Estimates for ideal, clean interfaces

## Fm-3m Cu(111) on C2/c YNbO4(010)
estimated r2SCAN+rVV10 results
remark: this method failed a lab check: work of separation
work per unit area to separate the interface into two free surfaces: 0.65 J/m2

## film of K (110) on TiAl-terminated Ti₃AlN (111)
estimated r2SCAN+rVV10 results
remark: this method has passed no lab check, and failed one on pairs that react
reversible work per unit area to separate the interface into two free surfaces: 1.02 J/m2

## rutile IrO₂ (110) deposited on tetragonal AgYTe₂ (100)
estimated r2SCAN+rVV10 results
remark: this method failed a lab check: work of separation
work per unit area to separate the interface into two free surfaces: 2.05 J/m2

## hexagonal Ta₂AlC (0001) deposited on hexagonal SrAg₅ (0001)
estimated r2SCAN+rVV10 results
work per unit area to separate the interface into two free surfaces: 3.19 J/m2